Machine-learning estimates, not calculations

crystal, system, method, equilibrium binding energy at the conduction band's bottom [eV]
monoclinic HfO2, O interstitial and an extra K atom between lattice sites on neighbouring sites, ML-estimated HSE06, 0.67